Surrogate-model predictions

Formula; Functional; Remark; Work of separation [J/m2]
YB₂(112̄0) on HgF₂(110); ML-r2SCAN+rVV10; this method failed a lab check: work of separation; 5.55
Zn(101̄0) on PdTe(101̄0); ML-r2SCAN+rVV10; -; 0.74
Sb(0001) on N-ended Ta2N(11−21) (ε-Fe2N structure); ML-r2SCAN+rVV10; this method has passed no lab check, and failed one on pairs that react; 0.63
MgCN₂(011̄2) on CdAs₂O₆(101̄0); ML-r2SCAN+rVV10; -; 0.8
Pm-3m CsAu(110) on Fddd Ag2SeO4(011); ML-r2SCAN+rVV10; -; 0.94
Ni(100) on Rh₂O₃(001); ML-r2SCAN+rVV10; this method failed a lab check: work of separation; 3.3
tetragonal MoO₂(001) on Mo₃Si(100); ML-r2SCAN+rVV10; -; 3.38
ZrSi₂(021) on body-centered cubic W(110); ML-r2SCAN+rVV10; -; 4.05